Values estimated by a neural network for real and hypothetical materials (not calculations):

Crystal, Space group, Theory, Estimated bandgap [eV]
Na4TiSiAs4, I222, ML-r2SCAN, 1.0